Neural-network predictions for possibly hypothetical materials (not first-principles results):

Formula	Symmetry	Case	Functional	Result
RhF3	Pnma	-	ML-DFT (r2SCAN)	low-frequency dielectric constant 6.25
Cu2GeO3	Imm2, no. 44	Cu vacancy hopping, path: the easiest	ML-r²SCAN on a learned potential's paths	migration barrier 0.41 eV
Al2SnS4	I4, no. 79	-	ML-hybrid DFT (HSE06)	clamped-ion dielectric permittivity ε(∞) 6.08
Sc2SiO2	P42/nmc, no. 137	-	ML-DFT (r2SCAN)	G 48.3 GPa